Within ML-r²SCAN+rVV10 with HSE06 band edges, CdCN2 (01-12) on AlGa3N4 (010) [wurtzite (11-20)] is found to have a valence offset (film less substrate) of 0.00 eV. Hg12Te9S2O (No. 10) was studied in ML-r²SCAN+rVV10, where its bulk modulus equals 34.3 GPa. V2Sr3S8 (No. 167) was studied in ML-r2SCAN, where its formation energy equals -1.64 eV per atom. Within ML-HSE06 + spin-orbit coupling, an In0.1875Ga0.8125As0.75Sb0.25/AlxGa1−xAs (x = 0.9375) heterostructure on InP(001) (remark: this method failed a lab check) is found to have a hole barrier from the first layer into the second of 0.64 eV.